Pbam Bi2Al4O9(100) on Fm-3m SrO(100) by ML-r2SCAN+rVV10 with HSE06 band edges => valence band step from SrO to Bi2Al4O9 -0.32 eV
R-3c InF3(01-12) on R-3 Ba2BiSbO6(0001) by ML-r2SCAN+rVV10 with HSE06 band edges => valence band step from Ba2BiSbO6 to InF3 -6.06 eV
monoclinic Nb2O5(100) grown on cubic Rb2S(110) by ML-r2SCAN+rVV10 with HSE06 band edges => valence band step from Rb2S to Nb2O5 -2.37 eV
cubic CdS(110) grown on pyrochlore Gd2Sn2O7(110) by ML-r2SCAN+rVV10 with HSE06 band edges (remark: 4f levels left out) => valence band step from Gd2Sn2O7 to CdS 1.21 eV
orthorhombic CsCuO(010) grown on cubic SiGe(110), coincidence cell 2 by ML-r2SCAN+rVV10 with HSE06 band edges => valence band step from SiGe to CsCuO -0.26 eV
tetragonal Na2HgO2(001) grown on rhombohedral NaTmS2(0001) by ML-r2SCAN+rVV10 with HSE06 band edges (remark: 4f levels left out) => valence band step from NaTmS2 to Na2HgO2 -0.35 eV
Fm-3m K2O(110) on R-3m CdCN2(11-20) by ML-r2SCAN+rVV10 with HSE06 band edges => valence band step from CdCN2 to K2O 0.40 eV
cubic RbH(100) grown on monoclinic As2S3(010), coincidence cell 2 by ML-r2SCAN+rVV10 with HSE06 band edges => valence band step from As2S3 to RbH 1.39 eV